glassy Si0.41Al0.31Hf0.28Ox
functional: ML-r2SCAN+rVV10
remark: a learned potential made the glass
formation energy: -3.22 eV atom⁻¹

glassy Te0.45La0.4Sb0.15
functional: ML-r2SCAN+rVV10
remark: a learned potential made the glass
formation energy: -1.24 eV atom⁻¹

glassy Ga0.57Sn0.43Ox
functional: ML-r2SCAN+rVV10
remark: a learned potential made the glass
formation energy: -1.87 eV atom⁻¹

a-Te-S-Si (16 at.% S and 14 at.% Si, balance Te)
functional: ML-r2SCAN+rVV10
remark: a learned potential made the glass
formation energy: -0.07 eV atom⁻¹

amorphous Si56Mg31Zr13 oxide
functional: ML-r2SCAN+rVV10
remark: a learned potential made the glass
formation energy: -3.06 eV atom⁻¹

amorphous Y44Al32Hf24 oxide
functional: ML-r2SCAN+rVV10
remark: a learned potential made the glass
formation energy: -3.65 eV atom⁻¹

amorphous Si87Zn13 oxynitride with 20% N
functional: ML-r2SCAN+rVV10
remark: a learned potential made the glass
formation energy: -2.40 eV atom⁻¹

non-crystalline Fe0.52Zr0.19Ta0.17Ti0.12
functional: ML-r2SCAN
remark: a learned potential made the glass
formation energy: 0.09 eV atom⁻¹

amorphous Sn44As41Zn15 oxide
functional: ML-r2SCAN+rVV10
remark: a learned potential made the glass
formation energy: -1.67 eV atom⁻¹

glassy In0.51Zn0.37Si0.12Ox
functional: ML-r2SCAN+rVV10
remark: a learned potential made the glass
formation energy: -1.88 eV atom⁻¹

amorphous Fe57Zr28B15
functional: ML-r2SCAN
remark: a learned potential made the glass
formation energy: -0.02 eV atom⁻¹

amorphous Zn72Ge20W8 oxide
functional: ML-r2SCAN+rVV10
remark: a learned potential made the glass
formation energy: -1.72 eV atom⁻¹

glassy In0.38Sn0.3Zr0.19Ta0.13Ox
functional: ML-r2SCAN+rVV10
remark: a learned potential made the glass
formation energy: -2.34 eV atom⁻¹

glassy Se0.61Ge0.21Sb0.18
functional: ML-r2SCAN+rVV10
remark: a learned potential made the glass
formation energy: -0.19 eV atom⁻¹

glassy gallium aluminum oxide (Al/(Ga+Al) = 0.11)
functional: ML-r2SCAN+rVV10
remark: a learned potential made the glass
formation energy: -2.14 eV atom⁻¹

amorphous Ta55Ti28Ge17 oxide
functional: ML-r2SCAN+rVV10
remark: a learned potential made the glass
formation energy: -2.88 eV atom⁻¹